* 1L GaSe/Hf(0001) interface: ML-r2SCAN+rVV10 unrelaxed work of separation 4.26 J/m²
* IrW on a-SiO2: ML-DFT (r2SCAN) (remark: a learned potential made the glass) unrelaxed work of separation 1.23 J/m²
* FeGa3(001) (P4_2/mnm)/MgO(100) (Fm-3m) junction: ML-r2SCAN+rVV10 with HSE06 band edges valence offset (film less substrate) 3.13 eV
* cubic WCuGa2 (Fm-3m, No. 225): ML-DFT (r2SCAN) bulk modulus 176 GPa
* 4H-SiC covered by a-SnZrO3: ML-r2SCAN with hybrid band edges (remark: a learned potential made the glass; this method failed a lab check) electron barrier -0.83 eV
* hexagonal CuFeBiO6 (P6_3/mmc, No. 194): ML-r2SCAN+U shear modulus 54 GPa
* amorphous Si81Al19 oxide: ML-DFT (r2SCAN) (remark: a learned potential made the glass) estimated gap with tail states 5.01 eV
* Ta0.83Si0.17O2.415 glass: ML-r2SCAN with HSE06's shift (remark: a learned potential made the glass; this method failed a lab check) estimated Tauc gap 4.79 eV
* rhombohedral Y8CTe4S3 (R-3m, No. 166): ML-DFT (r2SCAN) plasma frequency 2.40 eV
* crystalline Ni3Ru on a-ZrO2: ML-DFT (r2SCAN) (remark: a learned potential made the glass; this method failed a lab check) effective work function 4.55 eV
* cubic Rb2NaAlF6 (Fm-3m, No. 225): ML-hybrid DFT (HSE06) estimated band gap 9.63 eV
* tetragonal CaLa2YIr (P4/mmm, No. 123), (201) slab: ML-DFT (r2SCAN) work function 2.73 eV
* SiCaOxNy glass (Si:Ca = 72:28, O:N = 36:64): ML-r2SCAN+rVV10 (remark: a learned potential made the glass) Young's modulus 139 GPa
* TaBO4(110) (I4_1/amd) deposited on Sc2S3(001) (Fddd): ML-r2SCAN+rVV10 (remark: this method failed a lab check) work of separation 0.71 J/m²
* Zn4CdHgTe3O3 (Cc): ML-r2SCAN+rVV10 (remark: without LO-TO splitting) highest zone-center phonon frequency 491 cm⁻¹
* tetragonal TiGeGa5 (P4/mmm, No. 123): ML-DFT (r2SCAN) formation energy -0.09 eV per atom
* tetragonal V4N3 (I4/mmm, No. 139), paired V-on-N and N-on-V antisites, charge: 0: ML-DFT (r2SCAN) energy to exchange two nearby atoms 9.03 eV
* orthorhombic KIrPdGeSi (Imm2, No. 44): ML-DFT (r2SCAN) estimated band gap 0.00 eV
* monoclinic Ca5SnSe6 (C2/m, No. 12): ML-r2SCAN+rVV10 hole mass 1.96 m_e
* Sb(0001) on zinc blende-structured BN(110): ML-r2SCAN+rVV10 (remark: this method failed a lab check) work of separation 0.28 J/m²
* monoclinic Rb2Cd3F8 (C2/m, No. 12), Rb antisite on the Cd site: ML-r2SCAN with HSE06 band edges (remark: further charges may be stable) transition level above valence band (+1/0) 0.97 eV
* orthorhombic RhPO4 (rhodium phosphate) (Pca2_1, No. 29): ML-hybrid DFT (HSE06) estimated band gap 2.98 eV
* rhombohedral Cs2Sr2S3 (R-3m, No. 166), neutral vacant Sr site, Sr-rich: ML-DFT (r2SCAN) formation energy 6.20 eV
* Si covered by a-Al0.5Y0.5O0.6N0.6: ML-r2SCAN with hybrid band edges (remark: a learned potential made the glass; this method failed a lab check) electron barrier 1.15 eV
* cubic AlP (aluminum phosphide) (F-43m, No. 216), Si-for-Al substitution: an ML model of the study of a defect (r2SCAN, against HSE06's band edges) (remark: further charges may be stable) defect's formation energy in mid-gap, under the growth that favours it -0.12 eV
* trigonal AgZn7Al4 (P-3m1, No. 164): ML-DFT (r2SCAN) bulk modulus 91 GPa
* Si1−xGex (x = 0.4375)/GaAs heterojunction on Al0.125Ga0.875P(001): ML-HSE06 with spin–orbit coupling (remark: this method failed a lab check) hole barrier from the first layer into the second 0.00 eV
* rhombohedral Pr7Zr12C4N15 (R-3m, No. 166), (10-14) slab: ML-DFT (r2SCAN) surface energy 1.35 J/m²
* Sn0.6Zn0.33W0.07O1.74 glass: ML-DFT (r2SCAN) (remark: a learned potential made the glass) static dielectric constant 15.0
* monoclinic LiRaBS3 (P2_1/c, No. 14): ML-r2SCAN+rVV10 shear modulus 16.7 GPa
* CrN(100) (Fm-3m)/HfS2(0001) (P-3m1) junction: ML-r2SCAN+rVV10 with HSE06 band edges valence offset (film less substrate) 0.78 eV
* hexagonal Na3Cd3AlP4 (P6_3mc, No. 186): ML-GW (G₀W₀@r2SCAN) estimated band gap 1.62 eV